1. tetragonal MgAlSi in No. 129: ML-DFT-r2SCAN electron-phonon resistivity at 300 K 12 μΩ·cm
2. monoclinic Ca2AlAg9Pd in No. 8: ML-DFT-r2SCAN electron-phonon resistivity at 300 K 12 μΩ·cm
3. Zr3Cr8Al in P3m1: ML-DFT-r2SCAN electron-phonon resistivity at 300 K 75 μΩ·cm
4. Ba2Zn7Fe21Pd in P4/mmm: ML-DFT-PBEsol electron-phonon resistivity at 300 K 35 μΩ·cm
5. hexagonal ruthenium arsenide (RuAs) in No. 194: ML-DFT-r2SCAN electron-phonon resistivity at 300 K 37 μΩ·cm
6. monoclinic TaNb5Se8 in No. 6: ML-DFT-r2SCAN electron-phonon resistivity at 300 K 237 μΩ·cm
7. hexagonal Li2GeN in No. 194: ML-DFT-r2SCAN electron-phonon resistivity at 300 K 21 μΩ·cm
8. cubic Sc8Mn4C7N3 in No. 225: ML-DFT-PBEsol electron-phonon resistivity at 300 K 94 μΩ·cm
9. hexagonal V4ZnC3 in No. 194: ML-DFT-r2SCAN electron-phonon resistivity at 300 K 59 μΩ·cm
10. cubic Mo2Zn3Ge in No. 213: ML-DFT-r2SCAN electron-phonon resistivity at 300 K 51 μΩ·cm
11. monoclinic Fe2IrPt8 in No. 12: ML-DFT-PBEsol electron-phonon resistivity at 300 K 40 μΩ·cm
12. orthorhombic Mn2AlCrMo6W2 in No. 65: ML-PBEsol+SOC electron-phonon resistivity at 300 K 44 μΩ·cm
13. orthorhombic TiW in No. 38: ML-DFT-r2SCAN electron-phonon resistivity at 300 K 33 μΩ·cm
14. tetragonal ScBeN2 in No. 123: ML-DFT-PBEsol electron-phonon resistivity at 300 K 21 μΩ·cm
15. V3Ir in Pm-3n: ML-DFT-PBEsol electron-phonon resistivity at 300 K 19 μΩ·cm
16. PaO2 in Fm-3m: ML-PBEsol+SOC electron-phonon resistivity at 300 K 42 μΩ·cm